ordered Cs0.5Rb0.5CoF3 (Pm-3m, cubic), T = 300 K by ML-r²SCAN+U → coherence contribution to lattice thermal conductivity in percent 12
Ti4Ca2O9F2 (C2/m, monoclinic), T = 300 K by ML-r²SCAN → coherence contribution to lattice thermal conductivity in percent 30
yttrium tantalate (YTaO4) (P2/c, monoclinic), T = 300 K by ML-r²SCAN → coherence contribution to lattice thermal conductivity in percent 5
As4Te3 (Pnnm), at 300 K by ML-r²SCAN+rVV10 → coherence contribution to lattice thermal conductivity in percent 6
AgCaAs (P63/mmc, hexagonal), T = 300 K by ML-r²SCAN → coherence contribution to lattice thermal conductivity in percent 10
YLiS2 (P21/c, monoclinic), T = 300 K by ML-r²SCAN → coherence contribution to lattice thermal conductivity in percent 9
Sc3Al5O12 (Ia-3d), at 300 K by ML-r²SCAN → coherence contribution to lattice thermal conductivity in percent 27
CdHg2Te2S (Cmc21, orthorhombic), T = 300 K by ML-r²SCAN+rVV10 → coherence contribution to lattice thermal conductivity in percent 24
Bi2Ca2Se5 (P-3m1, trigonal), T = 300 K by ML-r²SCAN+rVV10 → coherence contribution to lattice thermal conductivity in percent 6
CH (P-3m1, trigonal), T = 300 K by ML-r²SCAN+rVV10 → coherence contribution to lattice thermal conductivity in percent 1
TaP2O7 (P-4n2), at 300 K by ML-r²SCAN+U → coherence contribution to lattice thermal conductivity in percent 12
ZnHgPF (P4/nmm, tetragonal), T = 300 K by ML-r²SCAN → coherence contribution to lattice thermal conductivity in percent 8
AlOH (Pca21, orthorhombic), T = 300 K by ML-r²SCAN+rVV10 → coherence contribution to lattice thermal conductivity in percent 1
Al6ZnOs4Si (C2, monoclinic), T = 300 K by ML-r²SCAN → coherence contribution to lattice thermal conductivity in percent 3
SnOBr (Pmmn, orthorhombic), T = 300 K by ML-r²SCAN+U+rVV10 → coherence contribution to lattice thermal conductivity in percent 4
Al4Te3 (Pnnm, orthorhombic), T = 300 K by ML-r²SCAN+rVV10 → coherence contribution to lattice thermal conductivity in percent 7